- amorphous Sc49Te42Si9 oxide: ML-r²SCAN+rVV10 (remark: a learned potential made the glass) elastic modulus (E) 71 GPa
- non-crystalline (HfO₂)₀.₇₉₅(Sc₂O₃)₀.₂₀₅: ML-r²SCAN+rVV10 (remark: a learned potential made the glass) elastic modulus (E) 147 GPa
- non-crystalline (HfO₂)₀.₄₆(WO₃)₀.₃₆(GeO₂)₀.₁₄(TiO₂)₀.₀₄: ML-r²SCAN+rVV10 (remark: a learned potential made the glass) elastic modulus (E) 68 GPa
- a-W₆₁B₃₄C₅ (at.%): ML-DFT (r2SCAN) (remark: a learned potential made the glass; the modulus is about 15% above a fully relaxed glass's) elastic modulus (E) 295 GPa
- a-Co₅₀Sn₁₅B₁₉P₁₆ (at.%): ML-DFT (r2SCAN) (remark: a learned potential made the glass; the modulus is about 15% above a fully relaxed glass's) elastic modulus (E) 126 GPa
- non-crystalline La₀.₇₄Y₀.₂₆O₁.₁₁N₀.₂₆: ML-r²SCAN+rVV10 (remark: a learned potential made the glass) elastic modulus (E) 76 GPa
- amorphous Ge18Sn7Te75: ML-r²SCAN+rVV10 (remark: a learned potential made the glass) elastic modulus (E) 21 GPa
- a-W₈₈Ag₁₂ (at.%): ML-r²SCAN+rVV10 (remark: a learned potential made the glass) elastic modulus (E) 192 GPa
- non-crystalline Si₀.₇₅Ba₀.₂₅O₀.₆₃₄N₀.₇₄₄: ML-r²SCAN+rVV10 (remark: a learned potential made the glass) elastic modulus (E) 98 GPa
- amorphous Co77B17C6: ML-DFT (r2SCAN) (remark: a learned potential made the glass; the modulus is about 15% above a fully relaxed glass's) elastic modulus (E) 178 GPa
- amorphous Sb34Ge34Te25As7: ML-r²SCAN+rVV10 (remark: a learned potential made the glass) elastic modulus (E) 34 GPa
- amorphous Be54W24Sn13In9 oxide: ML-r²SCAN+rVV10 (remark: a learned potential made the glass) elastic modulus (E) 90 GPa